Approximate values: calculated results with some random noise added.

Property: band offset shift (In0.25Ga0.75N − GaN); system: Sc in place of Ga or In at the interface of In0.25Ga0.75N on GaN(0001) (2.85×10¹⁴ per cm²) (remark: a nearly equal site gives another shift); approximate HSE06 value: 0.1 eV.
Method: approximate r2SCAN; property: lowest site segregation energy ΔE_seg; structure: Mn solute in Al at 900 K; value: -0.41 eV.
Q: What is the approximate r2SCAN with HSE06 band edges ΦBn for the Pd/Cd2SeTe(110) interface (remark: this method failed a lab check: a barrier's change between two contacts on one III–V crystal; this method failed a lab check: a barrier's change between two nitrides or other such compounds on Si or Ge)? A: about -0.27 eV.
Based on approximate HSE06, the bulk-to-interface segregation energy ΔE_seg (Si0.5Ge0.5 bulk reference) for the Si0.5Ge0.5/Si(110) heterojunction with S on an interfacial Ge or Si site (1.19×10¹⁴ per cm²) (remark: the alloy is an ordered stand-in) is estimated at about 0.0 eV.
The approximate HSE06 data give the binding energy of the complex for S(O)[+4] + S(O)[+4] ⇌ (S(O)-S(O))[+8] (energy cost of separating the pair) for the S-S pair (S(O)–S(O)) in baddeleyite-type HfO2 (remark: the host may rearrange around S_O–S_O(+8); S_O–S_O(+8) may not be converged; a level of S_O–S_O may be missing) as -1.95 eV.
We report the approximate HSE06 binding energy of the complex for neutral defects (energy cost of separating the pair) for the Be-Li pair (Be(i)–Li(Ga)) in wurtzite GaN (P63mc) (remark: Li_Ga–Be_i(0) can rearrange into a lower defect; Li_Ga–Be_i(0) is lower with its parts further apart; Li_Ga–Be_i can rearrange into a lower defect) as 8.5 eV.
